Estimates for ideal, clean interfaces

{"compound": "Ir3Ge7(110)/GaSb(110) interface", "method": "surrogate r2SCAN+rVV10", "remark": "this method failed a lab check: work of separation", "work of separation [J/m²]": 1.59}
{"compound": "I-42d CuGaS2(110) on Fd-3m C(100)", "method": "surrogate r2SCAN+rVV10", "work of separation [J/m²]": 3.32}
{"compound": "P63/mmc Ti3SiC2(0001) on Pm-3m ZrIr3(111)", "method": "surrogate r2SCAN+rVV10", "work of separation [J/m²]": 4.95}
{"compound": "Co2MnAl(100)/NbC(100) interface", "method": "surrogate r2SCAN+rVV10", "work of separation [J/m²]": 3.25}
{"compound": "TiAl(101) on Si3N4(10−10) (β-silicon nitride structure)", "method": "surrogate r2SCAN+rVV10", "remark": "this method failed its lab check", "work of separation [J/m²]": 3.05}
{"compound": "Mo2B(101)/HfB2(0001) interface", "method": "surrogate r2SCAN+rVV10", "work of separation [J/m²]": 5.43}
{"compound": "CuPd(110) coating on molybdenum disilicide-structured MoSi2(001)", "method": "surrogate r2SCAN+rVV10", "remark": "this method has passed no lab check, and failed one on pairs that react", "work of separation [J/m²]": 4.01}
{"compound": "TaSb2(001)/Cu3Al(100) interface", "method": "surrogate r2SCAN+rVV10", "work of separation [J/m²]": 2.79}